Rough figures, taken from calculations and perturbed at random.

Approximate HSE06 predicts the binding energy of the complex (Fermi level at the valence band maximum, energy cost of separating the pair) for a N-on-C substitution neighboring a N-on-C substitution in 3C-carborundum to be -0.42 eV.
For reference, the approximate r²SCAN+rVV10 work per unit area to separate the interface into two free surfaces for rhombohedral In6WO12(0001) on orthorhombic KO(111) is 0.12 J/m^2.
The approximate r²SCAN result for the 3D migration barrier of vacancy-mediated N diffusion on the O sublattice in bixbyite yttrium(III) oxide (charge state -1) (remark: At the highest saddle the closed shell isn't the lowest electronic state) is about 2.91 eV.
[approximate r²SCAN] The bulk-to-interface segregation energy ΔE_seg (Si0.25Ge0.75 bulk reference) for substitutional B on Ge or Si sites at the Ge/Si0.25Ge0.75(001) interface (at a coverage of 0.79 × 10¹⁴ atoms cm⁻²) (remark: the alloy is an ordered stand-in) is -0.1 eV.
System: vacancy-mediated Pd diffusion on the Co sublattice in hcp cobalt metal; functional: approximate r²SCAN; energy of the highest saddle point for an impurity jump: 0.54 eV.
Applied to an orthorhombic AlGaN2(010) [wurtzite (10-10)]/rhombohedral CuGaO2(11-20) junction, approximate r²SCAN+rVV10 with HSE06 band edges gives the ΔEc (film relative to the substrate) as 2.09 eV.
At the approximate r²SCAN+rVV10 with HSE06 band edges level, the ΔEv (bottom layer relative to the top layer) for a vertical InOCl/SiH heterostructure of monolayers (remark: this method failed a lab check: barrier for holes) is about 4.04 eV.
